Estimates, from a fitted model

Columns: ML-estimated band gap [eV]; ML-estimated Debye temperature θ_D [kelvins]; ML-estimated melting point [K]
K0.9Ag0.1O2: 1.78 259 697
Na5OsO6 (C2/m): 0.90 380 1089
Cs10MgB12O24 (P21/c): 5.61 241 1091
BaAuTeF: 1.85 166 1221
K3ScF6: 9.52 342 1269
Y2Pb2O7: 2.79 407 1842
K2Nd2V2Se9: 1.11 175 1170
CuBiOCl2: 1.72 213 844